1. SrAgScSe3 [P21/m]: ML-r2SCAN+rVV10 pressure coefficient of the band gap dE_g/dP -29 meV/GPa
2. monoclinic Na₂Mg₂SeO₆ [No. 12]: ML-DFT-r2SCAN pressure coefficient of the band gap dE_g/dP 57 meV/GPa
3. monoclinic HfTi₃Pd₄S₁₆ [No. 12]: ML-r2SCAN+rVV10 pressure coefficient of the band gap dE_g/dP -64 meV/GPa
4. triclinic Fe₁₆Al₄Ge₃O₃₂ [No. 1]: ML-DFT-r2SCAN pressure coefficient of the band gap dE_g/dP -11 meV/GPa
5. monoclinic ZrNb₂O₅ [No. 15]: ML-r2SCAN+rVV10 pressure coefficient of the band gap dE_g/dP 0 meV/GPa
6. orthorhombic MnFe₂IrO₆ [No. 33]: ML-r2SCAN+U pressure coefficient of the band gap dE_g/dP -4 meV/GPa
7. trigonal Ba₅Bi₃SbPbO₇ [No. 143]: ML-DFT-r2SCAN pressure coefficient of the band gap dE_g/dP -8 meV/GPa
8. tetragonal CuZn₂InS₄ [No. 121]: ML-DFT-r2SCAN pressure coefficient of the band gap dE_g/dP 55 meV/GPa
9. Mg2Co12PbO17 [C2/c]: ML-DFT-r2SCAN pressure coefficient of the band gap dE_g/dP -12 meV/GPa
10. monoclinic La₂BeSiO₆ [No. 5]: ML-DFT-r2SCAN pressure coefficient of the band gap dE_g/dP 15 meV/GPa
11. monoclinic Ca₅HgO₆ [No. 12]: ML-DFT-r2SCAN pressure coefficient of the band gap dE_g/dP 26 meV/GPa
12. monoclinic Ba₂ErV₃O₁₁ [No. 14]: ML-r2SCAN+rVV10 (remark: 4f levels left out) pressure coefficient of the band gap dE_g/dP 5 meV/GPa
13. Y4Mn3Ga5Se3S12 [Cm]: ML-DFT-r2SCAN pressure coefficient of the band gap dE_g/dP -35 meV/GPa
14. BaSrAl2PbO6 [P-6m2]: ML-DFT-r2SCAN pressure coefficient of the band gap dE_g/dP 12 meV/GPa
15. monoclinic Ra₂Cu₃ZnF₁₄ [No. 15]: ML-DFT-r2SCAN pressure coefficient of the band gap dE_g/dP -10 meV/GPa
16. LaSb3O9 [Cmcm]: ML-DFT-r2SCAN pressure coefficient of the band gap dE_g/dP 52 meV/GPa
17. Na10VPC10O4 [Pmm2]: ML-r2SCAN+rVV10 pressure coefficient of the band gap dE_g/dP -3 meV/GPa
18. orthorhombic InGaCl₃F₃ [No. 42]: ML-r2SCAN+rVV10 pressure coefficient of the band gap dE_g/dP 15 meV/GPa
19. Gd2O2(SeO4) [C2/c]: ML-DFT-r2SCAN pressure coefficient of the band gap dE_g/dP 12 meV/GPa
20. monoclinic ZnCd₄In₂CuS₈ [No. 15]: ML-DFT-r2SCAN pressure coefficient of the band gap dE_g/dP 34 meV/GPa
21. triclinic Al₃TeSe₂S₃ [No. 1]: ML-DFT-r2SCAN pressure coefficient of the band gap dE_g/dP -26 meV/GPa
22. tetragonal Zn₃WO₆ [No. 121]: ML-DFT-r2SCAN pressure coefficient of the band gap dE_g/dP 1 meV/GPa
23. tetragonal MgSr₂Cd₂Se₅ [No. 119]: ML-r2SCAN+rVV10 pressure coefficient of the band gap dE_g/dP 30 meV/GPa
24. triclinic VCrP₂IrO₉ [No. 1]: ML-r2SCAN+U pressure coefficient of the band gap dE_g/dP 4 meV/GPa
25. rhombohedral ZnGa₂Se₂S₂ [No. 166]: ML-r2SCAN+rVV10 pressure coefficient of the band gap dE_g/dP 74 meV/GPa
26. tetragonal BaCaMn₄P₄ [No. 139]: ML-DFT-r2SCAN pressure coefficient of the band gap dE_g/dP -47 meV/GPa
27. monoclinic Cs₂SeSBr₁₀ [No. 11]: ML-r2SCAN+rVV10 pressure coefficient of the band gap dE_g/dP -79 meV/GPa
28. orthorhombic Pt₂W₃O₁₁ [No. 18]: ML-DFT-r2SCAN pressure coefficient of the band gap dE_g/dP -14 meV/GPa
29. triclinic Sr₂Ni(SeO₃)₃ [No. 2]: ML-r2SCAN+U pressure coefficient of the band gap dE_g/dP -8 meV/GPa
30. orthorhombic MgBiGaAl₂O₇ [No. 35]: ML-DFT-r2SCAN pressure coefficient of the band gap dE_g/dP 10 meV/GPa
31. InTeSe2 [Pm]: ML-r2SCAN+rVV10 pressure coefficient of the band gap dE_g/dP -19 meV/GPa